Machine-learning estimates, not calculations

tungsten mononitride (0001) grown on vanadium monoboride (010) by estimated r²SCAN+rVV10 -> work per unit area to separate the interface into two free surfaces 6.85 J/m^2
platinum (111) grown on SrCu₂O₂ (100) by estimated r²SCAN+rVV10 (remark: this method failed a lab check: work of separation) -> work per unit area to separate the interface into two free surfaces 1.83 J/m^2
Ta₂AlC (0001) grown on Mo₃Ga (100) by estimated r²SCAN+rVV10 -> work per unit area to separate the interface into two free surfaces 4.96 J/m^2
BaAg₅ (10-10) grown on CuBSe₂ (110) by estimated r²SCAN+rVV10 (remark: this method failed a lab check: work of separation) -> work per unit area to separate the interface into two free surfaces 0.97 J/m^2
P4/mmm TiAl(101) on Pm-3m Ti3AlC(111) by estimated r²SCAN+rVV10 -> work per unit area to separate the interface into two free surfaces 4.93 J/m^2
Na₂PtO₂ (010) grown on lead selenide (100) by estimated r²SCAN+rVV10 -> work per unit area to separate the interface into two free surfaces 0.76 J/m^2
interface between CuPd (110) and strontium oxide (110) by estimated r²SCAN+rVV10 (remark: this method failed a lab check: a work of adhesion's change between two substrates) -> reversible work per unit area to separate the interface into two free surfaces 1.51 J/m^2
PdGa (100) grown on hafnium diboride (11-20) by estimated r²SCAN+rVV10 -> work per unit area to separate the interface into two free surfaces 2.98 J/m^2